crystal; method; interface energy [J/m²]
Mo5Si3 on AlP(001); ML-r²SCAN; 1.65
TiGa3 on CdS(10-10); ML-r²SCAN; 0.72
c-BN(110) with an Au₂Bi overlayer; ML-r²SCAN; 3.42
AlP(001) with a TaSi₂ overlayer; ML-r²SCAN; 1.76
W2B on ZnTe(001); ML-r²SCAN; 2.17
ZnSe(110) with a LuSi overlayer; ML-r²SCAN; -0.96
N-terminated diamond(100) with an Os overlayer; ML-r²SCAN; 4.77
YCu5 on Si(110), with segregated Se; ML-r²SCAN; 0.20
CdSe(000-1) with a Pt₅Ga₃ overlayer; ML-r²SCAN; 0.80
6H-SiC(000-1) with a RuB₂ overlayer; ML-r²SCAN; 1.84
AlP(001) with a ZrH overlayer; ML-r²SCAN; -0.26
diamond(100) with a Gd₅Si₃ overlayer; ML-r²SCAN; 3.55
Zr5Si3 on diamond(110); ML-r²SCAN; 3.69
InP(100) with a LaRu₂ overlayer; ML-r²SCAN; -1.76
ZnSe(001) with a ZrSi overlayer; ML-r²SCAN; 0.17
CdS(000-1) with an In overlayer; ML-r²SCAN; -0.13